Machine-learning estimates, not calculations

Calculations on a FeCo (110) [Pm-3m]/HfO2 (110) [Pca2_1] junction with ML-estimated r²SCAN+rVV10 (remark: this method failed a lab check: work of separation) yield an ideal work of separation (W_sep) of 2.1 J/m2.
With ML-estimated r²SCAN+rVV10, we obtain for a MgTi2O5 (110) [Cmcm]/AgTaF6 (001) [P4_2/mcm] junction an ideal work of separation (W_sep) of 0.8 J/m2.
With ML-estimated r²SCAN+rVV10, we obtain for SrMoO3 (110) (cubic perovskite structure) with a Ni (111) overlayer (remark: this method has passed no lab check, and failed one on pairs that react) a separation work of 2.1 J/m2.
Calculations on P21/c Pb2O3(10-1) on I4/mcm KInTe2(110) with ML-estimated r²SCAN+rVV10 yield an ideal work of separation (W_sep) of 0.9 J/m2.
With ML-estimated r²SCAN+rVV10, we obtain for a Pb (111) [Fm-3m]/CuSe2 (010) [Pnnm] junction an ideal work of separation (W_sep) of 0.7 J/m2.
With ML-estimated r²SCAN+rVV10, we obtain for a Ba4Sb2O (001) [I4/mmm]/Ag2ZnSnS4 (001) [I-42m] junction an ideal work of separation (W_sep) of 1.4 J/m2.
Calculations on a ScSb (100) [Fm-3m]/YSi2 (001) [I4_1/amd] junction with ML-estimated r²SCAN+rVV10 yield an ideal work of separation (W_sep) of 1.2 J/m2.
Calculations on a ScPt3 (100) [Pm-3m]/FePt (100) [P4/mmm] junction with ML-estimated r²SCAN+rVV10 yield an ideal work of separation (W_sep) of 4.5 J/m2.
Calculations on a GaPO4 (0001) [P3_121]/SrMg2N2 (0001) [P-3m1] junction with ML-estimated r²SCAN+rVV10 yield an ideal work of separation (W_sep) of 2.5 J/m2.
With ML-estimated r²SCAN+rVV10, we obtain for P-3m1 SiTe2(0001) on Cmcm TaB(001) an ideal work of separation (W_sep) of 2.2 J/m2.
Calculations on a Pt2Si3 (0001) [P6_3/mmc]/NbSe3 (10-1) [P2_1/m] junction with ML-estimated r²SCAN+rVV10 yield an ideal work of separation (W_sep) of 0.7 J/m2.
With ML-estimated r²SCAN+rVV10, we obtain for P42/mnm CrO2(101) on Cmcm ScGe(111) an ideal work of separation (W_sep) of 2.8 J/m2.
With ML-estimated r²SCAN+rVV10, we obtain for BaO-terminated BaSnO3 (001) (cubic perovskite structure) with a Zr (0001) overlayer (remark: this method failed a lab check: a work of adhesion's change between two substrates) a separation work of 1.6 J/m2.
Calculations on an YZn (110) [Pm-3m]/K2PtS2 (011) [Immm] junction with ML-estimated r²SCAN+rVV10 (remark: this method failed a lab check: work of separation) yield an ideal work of separation (W_sep) of 0.9 J/m2.
With ML-estimated r²SCAN+rVV10, we obtain for Fddd TiSi2(001) on P-3m1 SnS2(0001) (remark: this method failed a lab check: work of separation) an ideal work of separation (W_sep) of 1.8 J/m2.
Calculations on P6/mmm SrAg5(10-10) on P4/mmm MnPt(101) with ML-estimated r²SCAN+rVV10 yield an ideal work of separation (W_sep) of 2.3 J/m2.
With ML-estimated r²SCAN+rVV10, we obtain for Pm-3m TmAu(110) on Pnma NiSi(001) an ideal work of separation (W_sep) of 3 J/m2.
Calculations on a NiSi (001) [Pnma]/Ni (111) [Fm-3m] junction with ML-estimated r²SCAN+rVV10 yield an ideal work of separation (W_sep) of 4 J/m2.
With ML-estimated r²SCAN+rVV10, we obtain for Ta-terminated TaN (10−12) (tungsten carbide structure) with a Co (0001) overlayer (remark: this method has passed no lab check, and failed one on pairs that react) a separation work of 4.3 J/m2.
With ML-estimated r²SCAN+rVV10, we obtain for a Rh (110) [Fm-3m]/SrTiO3 (100) [Pm-3m] junction (remark: this method failed a lab check: work of separation) an ideal work of separation (W_sep) of 1.9 J/m2.
Calculations on a W2C (111) [Pbcn]/RuGe (100) [P2_13] junction with ML-estimated r²SCAN+rVV10 (remark: this method failed a lab check: work of separation) yield an ideal work of separation (W_sep) of 3.9 J/m2.
With ML-estimated r²SCAN+rVV10, we obtain for P63/mmc Ti2AlC(0001) on Pm-3m YMg(100) an ideal work of separation (W_sep) of 2.7 J/m2.
With ML-estimated r²SCAN+rVV10, we obtain for a MoN (10-10) [P6_3mc]/ZnAl2Se4 (100) [I-4] junction (remark: this method failed a lab check: work of separation) an ideal work of separation (W_sep) of 1 J/m2.
With ML-estimated r²SCAN+rVV10, we obtain for a FeNi3 (111) [Pm-3m]/SnNb2O6 (100) [C2/c] junction (remark: this method failed a lab check: work of separation) an ideal work of separation (W_sep) of 1.1 J/m2.